Output of a DFT surrogate for real and hypothetical materials.

We ran ML-r2SCAN meta-GGA on the (2-1-16) surface of Mg23Al30 (R-3) and found that its γ_surf is 0.78 J/m².
We ran ML-r2SCAN meta-GGA on a (110)-oriented Sr2Sn surface (Fm-3m) and found that its γ_surf is 0.55 J/m².